Rough figures, taken from calculations and perturbed at random

formula & space group & system & theory & remark & result \\
\hline
YOF & - & La_int, q = +3, rhombohedral & approximate r2SCAN & In r2SCAN the search met a form with two or more host atoms on other elements' sites, 3.7 eV under the path's top & migration barrier (within the (0 0 1) plane) 3.52 eV \\
HfO2 & - & interstitial Au atom in the -1 charge state, monoclinic & approximate r2SCAN & The r2SCAN search in 96 sites also met a path whose top is at only about 1.6 eV & rate-limiting migration barrier (within the (1 0 0) plane) 2.13 eV \\
In2O3 & Ia-3 & Mg migration by the interstitial mechanism, bixbyite, charge +2 & approximate r2SCAN & - & migration barrier (in all three dimensions) 0.74 eV \\
bcc Ta & - & Zn_Ta-V_Ta pair & approximate r2SCAN & - & hopping barrier for long-range diffusion (in all three dimensions) 0.43 eV \\
β-Si3N4 & - & K interstitial [+1] & approximate HSE06 & - & diffusion barrier (along [0 0 1]) 0.33 eV \\
SrTiO3 & I4/mcm & +1 state of diffusing Cu interstitials, tetragonal & approximate r2SCAN & - & hopping barrier for long-range diffusion (in all three dimensions) 1.46 eV \\
MgO & Fm-3m & interstitially diffusing Be, q = +2, rock-salt & approximate r2SCAN & - & rate-limiting migration barrier (in all three dimensions) 2.49 eV \\
TiO2 & - & Pt_i in charge state +2, rutile & approximate r2SCAN & - & kinetic barrier to long-range diffusion (along [0 0 1]) 1.16 eV \\
WSe2 & - & interstitial Mg atom in charge state +2, bulk 2H & approximate r2SCAN & - & migration enthalpy (within the (0 0 1) plane) 0.86 eV \\
Sc2O3 & Ia-3 & Ru migration by the interstitial mechanism, bixbyite, charge +2 & approximate HSE06 & At the highest saddle the closed shell isn't the lowest electronic state; If the spin changes on the way, to 2 unpaired electrons, the barrier in r2SCAN could be as low as 3.01 eV; If the spin changes on the way, to 2 unpaired electrons, the barrier in HSE06 could be as low as 3.08 eV & kinetic barrier to long-range diffusion (in all three dimensions) 3.66 eV \\
Si & Fd-3m & +1 state of Se_Si bound to a nearest-neighbour Si vacancy, diamond-cubic, unpaired electrons: 1 & approximate r2SCAN & The lowest form's or the saddle's largest moves, in the smaller cell and then in HSE06, add up to over 0.8 Å, so HSE06's value is less sure & energy barrier for diffusion (excluding formation) (in all three dimensions) 2.29 eV \\
AlAs & F-43m & Sb_As-V_As pair, q = +1, zinc-blende & approximate r2SCAN & The lowest form's or the saddle's largest moves, in the smaller cell and then in HSE06, add up to over 0.8 Å, so HSE06's value is less sure & migration barrier (in all three dimensions) 2.86 eV \\
GeO2 & P42/mnm & interstitial In atoms in charge state +3, rutile & approximate r2SCAN & In r2SCAN a form with the displaced host atom further from the guest, or the host further rearranged, lies up to 0.5 eV below the lowest compact form & activation energy for migration (along [0 0 1]) 1.46 eV \\
BN & - & O on interstitial sites, q = 0, zinc-blende & approximate r2SCAN & - & energy barrier for diffusion (excluding formation) (in all three dimensions) 1.7 eV \\
SiGe & - & Ar interstitial [0], ordered zinc-blende & approximate r2SCAN & - & long-range migration barrier (in all three dimensions) 1.56 eV \\
InGaZnO4 & P2/m & interstitial Ag diffusion, ordered crystalline, charge +2, unpaired electrons: 1 & approximate r2SCAN & In r2SCAN a form with the displaced host atom further from the guest, or the host further rearranged, lies up to 0.2 eV below the lowest compact form & long-range migration barrier (along [0 1 0]) 1.19 eV \\
AlN & P63mc & interstitial Cr diffusion, wurtzite, charge +3, unpaired electrons: 3 & approximate r2SCAN & - & migration enthalpy (within the (0 0 1) plane) 2.3 eV \\